crystal & method & remark & formation energy [eV/atom] \\
\hline
amorphous Si75B13N12 (at.%, mass density 2.176 g cm⁻³) & ML-r2SCAN+rVV10 & a learned potential made the glass & 0.12 \\
amorphous Si47B31P22 (mass density 2.320 g cm⁻³) & ML-r2SCAN+rVV10 & a learned potential made the glass & 0.17 \\